ML estimates for known or invented materials:

formula; space group; method; reflectance dip wavelength [nm]
hexagonal Ba2Sr3Al2Sn2 intermetallic; P-6m2; ML-r²SCAN; 492
tetragonal VNi15Al4 intermetallic; P4/m; ML-r²SCAN; 513